None of the values below was calculated or measured; each is a machine-learned estimate of what the named method would yield. Some random noise has been added.

In surrogate r2SCAN, the segregation energy associated with a single N interstitial at the interface that Si(001) forms with Hf4CuSi4 (remark: an idealized interface) is -2.4 eV.
With the surrogate r2SCAN functional, the segregation energy (dopant energy at the best interface site minus that inside the semiconductor) for Zn on the Si sublattice at the interface that Si(001) forms with amorphous Hf0.5Zr0.5O1.45N0.36 (remark: an idealized interface; a learned potential made the glass) works out to -0.16 eV.
Estimated relaxed work of separation for the Ag(111)-on-Mo-ended Mo2B(001) (CuAl2 structure) interface carrying an amount of N equivalent to 2/3 ML (remark: not checked against measurements) (surrogate r2SCAN): 0.9 J/m2.
With surrogate HSE06, the binding energy for one Zn atom in place of a host Si atom in the first coordination shell of one Sn atom in place of a host Ge atom in SiGe, ordered as zinc blende (the real alloy is random) (remark: all defects neutral) is about 0.2 eV.
For reference, the surrogate HSE06 binding energy (separated minus paired, all defects neutral) for a pair of adjacent defects in germanium comprising the Ag_Ge substitutional defect and the Cu interstitial is 1.0 eV.
Checked the surrogate HSE06 binding energy (separated minus paired, all defects neutral) for the nearest-neighbour pair of O substituting for Se and the N adatom in monolayer MoSe2 and got -0.4 eV.
The surrogate HSE06 result for the neutral-pair binding energy (positive when the pair is more stable than its separate neutral parts) of a complex of the Cl_O substitutional defect and a single Cl atom replacing O at nearest-neighbour separation in tetragonal SrTiO3 is 0.3 eV.
